CdGaAsS [I212121] by ML-r²SCAN+rVV10 (remark: without LO-TO splitting) -> maximum zone-center phonon frequency (no LO-TO splitting) 315 cm-1
Li2MnP2S7 [P4/mnc] by ML-r²SCAN+U (remark: without LO-TO splitting) -> maximum zone-center phonon frequency (no LO-TO splitting) 611 cm-1
Cu2Co3O8 [P3c1] by ML-r²SCAN+U (remark: without LO-TO splitting) -> maximum zone-center phonon frequency (no LO-TO splitting) 692 cm-1
Ba2CrTaO6 [C2/c] by ML-r²SCAN+U (remark: without LO-TO splitting) -> maximum zone-center phonon frequency (no LO-TO splitting) 812 cm-1
potassium dimolybdate (K2Mo2O7) [P-1] by ML-r2SCAN (remark: without LO-TO splitting) -> maximum zone-center phonon frequency (no LO-TO splitting) 957 cm-1
Fr3Co4AgF12 [P21/c] by ML-r²SCAN+U (remark: without LO-TO splitting) -> maximum zone-center phonon frequency (no LO-TO splitting) 480 cm-1
Ba5Sb8S17 [C2/c] by ML-r²SCAN+rVV10 (remark: without LO-TO splitting) -> maximum zone-center phonon frequency (no LO-TO splitting) 362 cm-1
Mn15O28 [P-1] by ML-r2SCAN (remark: without LO-TO splitting) -> maximum zone-center phonon frequency (no LO-TO splitting) 725 cm-1
Rb2Cd2(SO4)3 [P213] by ML-HSE06 (remark: without LO-TO splitting) -> maximum zone-center phonon frequency (no LO-TO splitting) 1247 cm-1
FrSbO(OH)4 [P-1] by ML-r2SCAN (remark: without LO-TO splitting) -> maximum zone-center phonon frequency (no LO-TO splitting) 3744 cm-1
NiH6C4O6 [P21/c] by ML-r²SCANh (remark: without LO-TO splitting) -> maximum zone-center phonon frequency (no LO-TO splitting) 3299 cm-1
La3Co2O10 [C2/m] by ML-r2SCAN (remark: without LO-TO splitting) -> maximum zone-center phonon frequency (no LO-TO splitting) 698 cm-1
Ba3Sn2TiO9 [C2/m] by ML-r²SCAN+U (remark: without LO-TO splitting) -> maximum zone-center phonon frequency (no LO-TO splitting) 770 cm-1
Y18Mn12Si10B5 [R-3m] by ML-r2SCAN (remark: without LO-TO splitting) -> maximum zone-center phonon frequency (no LO-TO splitting) 589 cm-1
Zn3HfTi2N6 [Pna21] by ML-r²SCANh (remark: without LO-TO splitting) -> maximum zone-center phonon frequency (no LO-TO splitting) 818 cm-1
MgCo3Cu4Ge8O24 [C2/c] by ML-r2SCAN (remark: without LO-TO splitting) -> maximum zone-center phonon frequency (no LO-TO splitting) 859 cm-1